zirconium disulfide monolayer supported on molybdenum(110)
functional: ML-r2SCAN+rVV10 with HSE06 band edges
remark: this method failed a lab check
Schottky barrier to the conduction band: 0.55 eV

amorphous Sn72Al16Y12 oxide
functional: ML-r²SCAN
remark: a learned potential made the glass
zero-frequency dielectric constant: 14.3

Ga3 O14 Sb1 Si2 Sr3 [P321, no. 150], Li dopant on a Sr site
functional: ML-HSE06
remark: further charges may be stable
acceptor ionization energy (0/−): 1.08 eV

a-HfO2–Tl3Hf interface
functional: ML-r²SCAN
remark: a learned potential made the glass
work of separation with slabs frozen at the interface geometry: 1.19 J/m2

rubidium copper chloride (Rb3Cu2Cl) [P4/mmm, no. 123]
functional: ML-r²SCAN
bulk elastic modulus: 14.0 GPa

Zr-Rh-Cu compound Zr3Rh2Cu3 [P-62m, no. 189]
functional: ML-r²SCAN
E_f: -0.45 eV atom⁻¹

Ca2FePdH6 [P-3m1], (0001) surface, from the bulk band edges
functional: ML-r2SCAN+rVV10
E_vac − E_VBM: 3.12 eV

non-crystalline (HfO2)0.542(Lu2O3)0.25(La2O3)0.139(SiO2)0.069
functional: ML-r2SCAN with HSE06's shift
remark: a learned potential made the glass; this method failed a lab check
predicted Tauc band gap: 5.50 eV

β-Al1.25Ga0.75O3/β-Al0.75In0.25GaO3 on β-Al0.5In0.25Ga1.25O3(−201)
functional: an ML model of a dielectric-dependent hybrid+SOC
remark: this method failed a lab check
conduction band step from the first layer to the second layer: -0.47 eV

yttrium hafnium nitride (Y7HfN8) [Fm-3m, no. 225]
functional: ML-HSE06
E_f: -1.86 eV atom⁻¹

a-Al2O3–Ba3Zr interface
functional: ML-r²SCAN
remark: a learned potential made the glass
work of separation with slabs frozen at the interface geometry: 2.54 J/m2

lanthanum oxychloride (001)–lithium(110) interface
functional: ML-r2SCAN+rVV10 with HSE06 band edges
Schottky barrier to the conduction band: 0.57 eV